Estimates, from a fitted model

Columns: ML-estimated volume per atom [Å³/atom]; ML-estimated θ_D [K]; ML-estimated thermal conductivity [W/(m K)]; ML-estimated linear thermal expansivity [10⁻⁶ K⁻¹]
monoclinic Ta3Pr2B6 (C2/c, monoclinic) 13.34 450 21.8 6.3
cubic MgLi3 (Fm-3m, cubic) 21.2 310 70 39.6
Sr3Ge0.72In2.28Se8 28.0 200 0.61 12.8
HgI2C10H8N2 13.87 180 1.91 27.8
InBa2SbO6 14.06 480 5.9 9.7
LiMn2Ru2C4Cl2O24 15.55 290 2.68 17.4
In2Ta6PbCl18 24.0 170 1.51 18.5
TcLiF5 12.49 330 1.93 23.5
Fe8Ce21Sb7C12 21.5 240 1.68 10.4
HgH5C2AsTe3 18.62 150 1.31 22.4
Nb2K2O3F6 15.61 290 1.25 21.6
Cu2CoEuBa2O7 13.72 350 2.58 13.3
ScTb 28.3 220 10.7 10.0
Ba4LiSb0.35W2N6.65 18.45 260 1.75 12.6
Lu0.99Sc0.01 29.6 180 13.6 9.4
PRh 13.83 410 15.4 10.1